Machine-learning estimates, not calculations

With ML-predicted r²SCAN+rVV10, we obtain for Pm-3n V3Ge(110) on P6422 TaSi2(10-10) a work of separation of 5.73 J/m². With ML-predicted r²SCAN+rVV10, we obtain for Pn-3m SiC2N4(100) on F-43m LiZnN(100) a work of separation of 1.1 J/m².